Surrogate-model predictions

Compound, Space group, Case, Method, Remark, Result
α-aluminium oxide, "R-3c, rhombohedral", Sb_Al–S_O complex, ML-estimated HSE, -, pair binding energy for S_O^{0} + Sb_Al^{2-} ⇌ (S_O-Sb_Al)^{2-} (positive = bound) 0.86 eV
hafnium zirconate, "Pc, monoclinic", "P_Hf–Al_Hf complex, alloy in an ordered configuration", ML-predicted HSE, shallow levels aren't counted, (+/0) level relative to the valence band maximum 0.89 eV
4H-carborundum, -, Sb_Si–Mg_Si complex, ML-estimated HSE, -, "pair binding energy for n-type limit, EF = Ec (positive = bound) 0.84 eV"
monoclinic hafnium dioxide, -, v_Hf–Re_Hf complex, estimated HSE, -, pair binding energy for Fermi level at the host's own trapped hole's level (positive = bound) -0.78 eV
wurtzite gallium(III) nitride, -, vanadium at an interstitial site paired with cobalt at an interstitial site, surrogate HSE, -, "pair binding energy for n-type limit, EF = Ec (positive = bound) 0.96 eV"